| crystal | method | remark | hole barrier from the first layer into the second [eV] |
|---|---|---|---|
| ZnSSe (Se fraction 0.4375)/GaAsP (P fraction 0.25) heterostructure on GaP₀.₉₃₇₅Sb₀.₀₆₂₅(110) | ML-HSE06 + spin-orbit coupling | this method failed a lab check | -1.27 |
| In₀.₁₈₇₅Ga₀.₈₁₂₅As₀.₀₆₂₅P₀.₉₃₇₅/In₀.₅Al₀.₅As₀.₁₂₅P₀.₈₇₅ heterostructure on GaAs(001) | ML-HSE06 + spin-orbit coupling | this method failed a lab check | 0.32 |
| AlGaP (Al fraction 0.75)/GaPSb (Sb fraction 0.125) heterostructure on Al₀.₅₆₂₅Ga₀.₄₃₇₅P(001) | ML-HSE06 + spin-orbit coupling | this method failed a lab check | -0.92 |
| AlGaSb (Al fraction 0.9375)/InSb heterostructure on In₀.₄₃₇₅Ga₀.₅₆₂₅Sb(001) | ML-HSE06 + spin-orbit coupling | this method failed a lab check | -0.50 |
| In0.8125Ga0.1875As/Cd0.6875Mg0.3125S on InAs0.25P0.75(001) | ML-HSE06 + spin-orbit coupling | this method failed a lab check | 1.57 |
| GaAsP (P fraction 0.3125)/In₀.₂₅Ga₀.₇₅As₀.₇₅Sb₀.₂₅ heterostructure on In₀.₁₂₅Al₀.₈₇₅As(001) | ML-HSE06 + spin-orbit coupling | this method failed a lab check | -0.44 |
| In0.4375Al0.5625As/In0.1875Al0.8125As on In0.3125Ga0.6875As(001) | ML-HSE06 + spin-orbit coupling | this method failed a lab check | 0.15 |
| InGaP (In fraction 0.125)/GaAsP (P fraction 0.9375) heterostructure on AlAs₀.₁₂₅P₀.₈₇₅(110) | ML-HSE06 + spin-orbit coupling | this method failed a lab check | -0.04 |
| GaAsSb (Sb fraction 0.75)/AlP heterostructure on GaAs(001) | ML-HSE06 + spin-orbit coupling | this method failed a lab check | 1.83 |
| ZnMgTe (Zn fraction 0.125)/Hg₀.₅Mg₀.₅S₀.₁₂₅Se₀.₁₂₅Te₀.₇₅ heterostructure on MgTe(110) | ML-HSE06 + spin-orbit coupling | this method failed a lab check | -0.42 |
| InGaAs (In fraction 0.375)/GaP heterostructure on GaSb(001) | ML-HSE06 + spin-orbit coupling | this method failed a lab check | 0.06 |
| MgS/InGaP (In fraction 0.875) heterostructure on In₀.₃₇₅Al₀.₆₂₅As(001) | ML-HSE06 + spin-orbit coupling | this method failed a lab check | -1.93 |
| In₀.₈₁₂₅Ga₀.₁₈₇₅As₀.₃₇₅P₀.₆₂₅/GaAsSb (Sb fraction 0.5) heterostructure on GaSb(001) | ML-HSE06 + spin-orbit coupling | this method failed a lab check | -0.50 |
| In0.3125Ga0.6875As0.75Sb0.25/In0.875Al0.125As on InP(001) | ML-HSE06 + spin-orbit coupling | this method failed a lab check | 0.23 |
| InAlP (In fraction 0.25)/In₀.₂₅Al₀.₇₅As₀.₃₁₂₅P₀.₆₈₇₅ heterostructure on InP(001) | ML-HSE06 + spin-orbit coupling | this method failed a lab check | -0.09 |
| InGaSb (In fraction 0.125)/Al₀.₉₃₇₅Ga₀.₀₆₂₅As₀.₄₃₇₅Sb₀.₅₆₂₅ heterostructure on GaSb(001) | ML-HSE06 + spin-orbit coupling | this method failed a lab check | 0.60 |
| Hg₀.₃₇₅Zn₀.₅Cd₀.₁₂₅Te/CdMgTe (Cd fraction 0.3125) heterostructure on CdTe(001) | ML-HSE06 + spin-orbit coupling | this method failed a lab check | 0.73 |
| ZnSTe (Te fraction 0.5625)/HgMgS (Hg fraction 0.375) heterostructure on InP(001) | ML-HSE06 + spin-orbit coupling | this method failed a lab check | 1.15 |
| SiGe (Ge fraction 0.3125)/SiGe (Ge fraction 0.75) heterostructure on Ge(110) | ML-HSE06 + spin-orbit coupling | this method failed a lab check | -0.24 |
| GaAsSb (Sb fraction 0.5625)/AlAsSb (Sb fraction 0.9375) heterostructure on InAs₀.₆₈₇₅P₀.₃₁₂₅(001) | ML-HSE06 + spin-orbit coupling | this method failed a lab check | 0.26 |
| InAlP (In fraction 0.5625)/InGaAs (In fraction 0.4375) heterostructure on ZnS₀.₃₁₂₅Se₀.₆₈₇₅(001) | ML-HSE06 + spin-orbit coupling | this method failed a lab check | -0.89 |
| AlGaN (Al fraction 0.8125)/In₀.₁₂₅Al₀.₃₁₂₅Ga₀.₅₆₂₅N heterostructure on Al₀.₅₆₂₅Ga₀.₄₃₇₅N(0001) | ML-HSE06 + spin-orbit coupling | this method failed a lab check | -0.59 |
| In₀.₅₆₂₅Al₀.₄₃₇₅As₀.₁₂₅P₀.₈₇₅/GaP heterostructure on GaP(001) | ML-HSE06 + spin-orbit coupling | this method failed a lab check | 0.09 |
| In₀.₃₁₂₅Ga₀.₆₈₇₅As₀.₆₈₇₅P₀.₃₁₂₅/AlGaAs (Al fraction 0.1875) heterostructure on In₀.₅₆₂₅Al₀.₄₃₇₅P(001) | ML-HSE06 + spin-orbit coupling | this method failed a lab check | 0.00 |